Surrogate-model predictions

| Crystal | Functional | Remark | Result |
|---|---|---|---|
| Zr(0001)/HfC(001) interface | ML-estimated r2SCAN+rVV10 | this method has passed no lab check, and failed one on pairs that react | reversible work per unit area to separate the interface into two free surfaces 3.08 J m⁻² |
| Sc(0001)/Sn-terminated SrSnO3(010) interface | ML-estimated r2SCAN+rVV10 | this method failed a lab check: a work of adhesion's change between two substrates | reversible work per unit area to separate the interface into two free surfaces 5.75 J m⁻² |
| Ba(110)/TaC(001) interface | ML-estimated r2SCAN+rVV10 | this method has passed no lab check, and failed one on pairs that react | reversible work per unit area to separate the interface into two free surfaces 1.35 J m⁻² |
| Fe(110)/ε-TaN-type TaN(10−11) interface | ML-estimated r2SCAN+rVV10 | this method has passed no lab check, and failed one on pairs that react | reversible work per unit area to separate the interface into two free surfaces 3.74 J m⁻² |
| Ce(001) on NiGe(011) (MnP structure) | ML-estimated r2SCAN+rVV10 | this method has passed no lab check, and failed one on pairs that react | reversible work per unit area to separate the interface into two free surfaces 3.15 J m⁻² |
| Fd-3m YNi2(111) on P-3m1 MgCl2(0001) | ML-estimated r2SCAN+rVV10 | this method failed a lab check: work of separation | work per unit area to separate the interface into two free surfaces 0.39 J m⁻² |
| film of orthorhombic Ni3B(011) on rhombohedral TiNb3O6(10-11) | ML-estimated r2SCAN+rVV10 | this method failed a lab check: work of separation | work per unit area to separate the interface into two free surfaces 1.75 J m⁻² |
| P63/mcm Hf5Si3(10-10) on Pmmn RuB2(110) | ML-estimated r2SCAN+rVV10 | - | work per unit area to separate the interface into two free surfaces 4.7 J m⁻² |
| P63/mmc Hf2S(10-12) on Fm-3m Ag(111) | ML-estimated r2SCAN+rVV10 | - | work per unit area to separate the interface into two free surfaces 2.56 J m⁻² |
| film of tetragonal Ba2Nb5O9(001) on face-centered cubic Ni(111) | ML-estimated r2SCAN+rVV10 | - | work per unit area to separate the interface into two free surfaces 1.98 J m⁻² |
| Cd(0001)/N-terminated Ti3AlN(001) interface | ML-estimated r2SCAN+rVV10 | this method has passed no lab check, and failed one on pairs that react | reversible work per unit area to separate the interface into two free surfaces 1.47 J m⁻² |
| Zn(0001)/La2SiO5(−101) interface | ML-estimated r2SCAN+rVV10 | this method failed a lab check: a work of adhesion's change between two substrates | reversible work per unit area to separate the interface into two free surfaces 0.69 J m⁻² |
| film of orthorhombic AuSn4(001) on monoclinic Co2Al9(001) | ML-estimated r2SCAN+rVV10 | - | work per unit area to separate the interface into two free surfaces 1.78 J m⁻² |
| Fd-3m La2Hf2O7(110) on P-43m Cu3TaSe4(110) | ML-estimated r2SCAN+rVV10 | - | work per unit area to separate the interface into two free surfaces 0.68 J m⁻² |
| Pm-3m VIr3(111) on P63/mcm Ta5N6(0001) | ML-estimated r2SCAN+rVV10 | - | work per unit area to separate the interface into two free surfaces 3.64 J m⁻² |
| film of bcc Mo(110) on bcc Na(100) | ML-estimated r2SCAN+rVV10 | - | work per unit area to separate the interface into two free surfaces 1.34 J m⁻² |
| Fm-3m Rb2PtCl6(111) on R-3m KErS2(0001) | ML-estimated r2SCAN+rVV10 | - | work per unit area to separate the interface into two free surfaces 0.41 J m⁻² |
| film of trigonal MgCl2(0001) on rhombohedral BaGeF6(11-20) | ML-estimated r2SCAN+rVV10 | - | work per unit area to separate the interface into two free surfaces 0.17 J m⁻² |
| Pm-3m ScPd3(100) on P-3m1 NiTe2(0001) | ML-estimated r2SCAN+rVV10 | - | work per unit area to separate the interface into two free surfaces 2.06 J m⁻² |
| film of B27-TiB(101) on trigonal Ni2In3(0001) | ML-estimated r2SCAN+rVV10 | - | work per unit area to separate the interface into two free surfaces 3.13 J m⁻² |
| film of cubic Nb3Pt(100) on rock-salt HgPo(100) | ML-estimated r2SCAN+rVV10 | - | work per unit area to separate the interface into two free surfaces 2.61 J m⁻² |
| Fm-3m NiSi2(111) on P42/nmc Nb4O5(201) | ML-estimated r2SCAN+rVV10 | - | work per unit area to separate the interface into two free surfaces 1.75 J m⁻² |
| film of hexagonal Ru(0001) on tetragonal TiGa3(001) | ML-estimated r2SCAN+rVV10 | - | work per unit area to separate the interface into two free surfaces 4.5 J m⁻² |
| film of tetragonal WSi2(110) on cubic MgPd(111) | ML-estimated r2SCAN+rVV10 | - | work per unit area to separate the interface into two free surfaces 3.44 J m⁻² |
| film of tetragonal BaNb4O6(100) on cubic Ge(110) | ML-estimated r2SCAN+rVV10 | this method failed a lab check: work of separation | work per unit area to separate the interface into two free surfaces 1.95 J m⁻² |
| film of D022 NbGa3(112) on cubic ZrC(100) | ML-estimated r2SCAN+rVV10 | - | work per unit area to separate the interface into two free surfaces 2.21 J m⁻² |
| film of tetragonal ZrAl3(001) on hexagonal Pt2Si3(0001) | ML-estimated r2SCAN+rVV10 | - | work per unit area to separate the interface into two free surfaces 3.16 J m⁻² |
| film of cubic SrMnO3(110) on orthorhombic CaTiO3(001) | ML-estimated r2SCAN+rVV10 | - | work per unit area to separate the interface into two free surfaces 2.66 J m⁻² |
| Os(0001) on AlN(11−20) (wurtzite structure) | ML-estimated r2SCAN+rVV10 | this method failed its lab check | reversible work per unit area to separate the interface into two free surfaces 2.27 J m⁻² |
| film of trigonal Ti3O(10-10) on tetragonal FePd(101) | ML-estimated r2SCAN+rVV10 | - | work per unit area to separate the interface into two free surfaces 3.54 J m⁻² |
| film of trigonal Mg3Nb6O11(11-20) on cubic CuI(110) | ML-estimated r2SCAN+rVV10 | - | work per unit area to separate the interface into two free surfaces 0.75 J m⁻² |
| film of monoclinic MoO2(10-1) on orthorhombic SrCaGe(001) | ML-estimated r2SCAN+rVV10 | this method failed a lab check: work of separation | work per unit area to separate the interface into two free surfaces 1.58 J m⁻² |